Estimated by a model fitted to DFT

Fm-3m NdSe(100) on Fdd2 Y3Ge5(001) by ML-predicted r2SCAN+rVV10 => W_sep 1.4 J m⁻²
cubic MgPd(100)/tetragonal Cu₂ZnSnSe₄(100) interface by ML-predicted r2SCAN+rVV10 (remark: this method failed a lab check: work of separation) => W_sep 1.7 J m⁻²
hexagonal HfB₂(101̄1)/zinc-blende AlSb(110) interface by ML-predicted r2SCAN+rVV10 (remark: this method failed a lab check: work of separation) => W_sep 1.8 J m⁻²
hexagonal Nb₅N₆(0001)/rhombohedral MgTiO₃(0001) interface by ML-predicted r2SCAN+rVV10 (remark: this method failed a lab check: work of separation) => W_sep 3.3 J m⁻²
fcc Au(110)/trigonal HfS₂(0001) interface by ML-predicted r2SCAN+rVV10 (remark: this method failed a lab check: work of separation) => W_sep 0.7 J m⁻²
cubic RuAl(110)/cubic InAs(100) interface by ML-predicted r2SCAN+rVV10 (remark: this method failed a lab check: work of separation) => W_sep 2.4 J m⁻²
hexagonal TiSe(101̄0)/cubic ScS(100) interface by ML-predicted r2SCAN+rVV10 => W_sep 0.4 J m⁻²
film of Fe(110) on La₂SiO₅(1̄01) (X1 oxyorthosilicate type) by ML-predicted r2SCAN+rVV10 (remark: this method failed a lab check: a work of adhesion's change between two substrates) => W_sep 1.3 J m⁻²
monoclinic Ni₃Sn₄(201̄)/tetragonal Ir₃Si(110) interface by ML-predicted r2SCAN+rVV10 => W_sep 3.8 J m⁻²
trigonal NiTe₂(0001)/bcc Na(111) interface by ML-predicted r2SCAN+rVV10 => W_sep 1 J m⁻²
rock-salt HoS(100)/GaSe(0001) (P6₃/mmc) interface by ML-predicted r2SCAN+rVV10 (remark: this method failed a lab check: work of separation) => W_sep 0.6 J m⁻²
D022 NbGa₃(112)/orthorhombic InPO₄(011) interface by ML-predicted r2SCAN+rVV10 (remark: this method failed a lab check: work of separation) => W_sep 1.4 J m⁻²
Fd-3m PrPt2(100) on Fm-3m ScSe(100) by ML-predicted r2SCAN+rVV10 => W_sep 2 J m⁻²
L12 VIr₃(111)/fcc Au(100) interface by ML-predicted r2SCAN+rVV10 => W_sep 3.3 J m⁻²
P6/mmm SrAg5(0001) on R-3m UO2F2(0001) by ML-predicted r2SCAN+rVV10 (remark: this method failed a lab check: work of separation) => W_sep 1.2 J m⁻²
hexagonal Nb₅N₆(101̄0)/orthorhombic GeAsSe(001) interface by ML-predicted r2SCAN+rVV10 (remark: this method failed a lab check: work of separation) => W_sep 1.7 J m⁻²